ML-HSE06 + SOC gives GaAs0.6875Sb0.3125/In0.375Ga0.625P on In0.875Al0.125As(001) (remark: this method failed a lab check) a VBO (GaAs₀.₆₈₇₅Sb₀.₃₁₂₅ relative to In₀.₃₇₅Ga₀.₆₂₅P) of 0.45 eV. ML-HSE06 + SOC predicts that AlAs/In0.875Ga0.125As0.8125Sb0.1875 on InP(110) (remark: this method failed a lab check) has a VBO (AlAs relative to In₀.₈₇₅Ga₀.₁₂₅As₀.₈₁₂₅Sb₀.₁₈₇₅) of -0.83 eV. ML-HSE06 + SOC predicts that the interface of In₀.₃₇₅Al₀.₅₆₂₅Ga₀.₀₆₂₅As with In₀.₃₇₅Al₀.₆₂₅As₀.₉₃₇₅P₀.₀₆₂₅ on Zn₀.₅₆₂₅Cd₀.₄₃₇₅S(001) (remark: this method failed a lab check) has a VBO (In₀.₃₇₅Al₀.₅₆₂₅Ga₀.₀₆₂₅As relative to In₀.₃₇₅Al₀.₆₂₅As₀.₉₃₇₅P₀.₀₆₂₅) of 0.05 eV. ML-HSE06 + SOC gives the interface of AlGaAs (56.25% Al) with In₀.₆₂₅Ga₀.₃₇₅As₀.₃₇₅P₀.₆₂₅ on InP(110) (remark: this method failed a lab check) a VBO (Al₀.₅₆₂₅Ga₀.₄₃₇₅As relative to In₀.₆₂₅Ga₀.₃₇₅As₀.₃₇₅P₀.₆₂₅) of 0.05 eV. ML-HSE06 + SOC predicts that the interface of In₀.₉₃₇₅Ga₀.₀₆₂₅As₀.₁₈₇₅P₀.₈₁₂₅ with InGaAs (68.75% In) on InP(001) (remark: this method failed a lab check) has a VBO (In₀.₉₃₇₅Ga₀.₀₆₂₅As₀.₁₈₇₅P₀.₈₁₂₅ relative to In₀.₆₈₇₅Ga₀.₃₁₂₅As) of -0.38 eV. ML-HSE06 + SOC gives the interface of InAs with GaAsSb (87.5% Sb) on InP(110) (remark: this method failed a lab check) a VBO (InAs relative to GaAs₀.₁₂₅Sb₀.₈₇₅) of -0.58 eV. ML-HSE06 + SOC gives the interface of Al₀.₁₂₅Ga₀.₈₇₅As₀.₅₆₂₅Sb₀.₄₃₇₅ with Al₀.₃₇₅Ga₀.₆₂₅As₀.₇₅Sb₀.₂₅ on GaP(001) (remark: this method failed a lab check) a VBO (Al₀.₁₂₅Ga₀.₈₇₅As₀.₅₆₂₅Sb₀.₄₃₇₅ relative to Al₀.₃₇₅Ga₀.₆₂₅As₀.₇₅Sb₀.₂₅) of 0.35 eV. ML-HSE06 + SOC predicts that the interface of In₀.₁₈₇₅Al₀.₁₂₅Ga₀.₆₈₇₅As with AlAsP (37.5% P) on In₀.₁₈₇₅Al₀.₈₁₂₅As(001) (remark: this method failed a lab check) has a VBO (In₀.₁₈₇₅Al₀.₁₂₅Ga₀.₆₈₇₅As relative to AlAs₀.₆₂₅P₀.₃₇₅) of 0.55 eV. ML-HSE06 + SOC predicts that the interface of GaAsSb (31.25% Sb) with GaAsSb (37.5% Sb) on AlAs(001) (remark: this method failed a lab check) has a VBO (GaAs₀.₆₈₇₅Sb₀.₃₁₂₅ relative to GaAs₀.₆₂₅Sb₀.₃₇₅) of -0.07 eV. ML-HSE06 + SOC predicts that the interface of AlAs with InAlP (18.75% In) on In₀.₇₅Al₀.₂₅As(001) (remark: this method failed a lab check) has a VBO (AlAs relative to In₀.₁₈₇₅Al₀.₈₁₂₅P) of 0.17 eV. ML-HSE06 + SOC predicts that the interface of GaAs with InAlP (62.5% In) on GaSb(001) (remark: this method failed a lab check) has a VBO (GaAs relative to In₀.₆₂₅Al₀.₃₇₅P) of 0.62 eV. ML-HSE06 + SOC gives the interface of AlAsSb (31.25% Sb) with AlPSb (62.5% Sb) on InP(001) (remark: this method failed a lab check) a VBO (AlAs₀.₆₈₇₅Sb₀.₃₁₂₅ relative to AlP₀.₃₇₅Sb₀.₆₂₅) of -0.14 eV.